Output of a DFT surrogate (not calculations)

AuAg11Zn [C2/m, No. 12], pair of Ag_Zn and Zn_Ag antisite defects, charge: 0 / ML-DFT (r2SCAN) / E_f (close antisite pair) -0.1 eV
bilayer of CrAg2S4 / ML-r2SCAN+rVV10 (remark: this method failed a lab check) / separation energy per unit area 0.31 J m⁻²
C2H6BF4N5 [P-1, No. 2] / ML-r2SCAN+rVV10 / effective mass of a hole (m*_h) 6 m_e
PbNb2O7 [C2, No. 5] / ML-DFT (r2SCAN) / shear elastic modulus 55 GPa
Mg19P2As10Te [P6_3, No. 173], (10-10) face / ML-DFT (r2SCAN) / E_vac − E_VBM 4.7 eV
cobalt [P6_3/mmc, No. 194], Hf in dilute solid solution / ML-DFT (r2SCAN) / impurity solution energy relative to its pure element -0.1 eV
Zn4TiGe2SiN8 [P1, No. 1] / ML-DFT (r2SCAN) / estimated band-gap energy 3.0 eV
Y6PoSe5 [C2/m, No. 12], (10-1) face / ML-DFT (r2SCAN) / vacuum work function 2.7 eV
silver aluminate [P6_3/mmc, No. 194], iodine replacing oxygen (I_O) / ML-hybrid DFT (HSE06) (remark: further charges may be stable) / ε(+1/0) − E_v 2.6 eV
Y3Ru4Si12 [Cmce, No. 64] / ML-DFT (r2SCAN) / formation energy -0.7 eV/atom
ZrOsAs [P-62m], As and Os on each other's sites, charge: 0 / ML-DFT (r2SCAN) / E_f (close antisite pair) 2.1 eV
In22Te78 glass (at.%) / ML-r2SCAN+rVV10 (remark: a learned potential made the glass) / modulus of elasticity in tension 22 GPa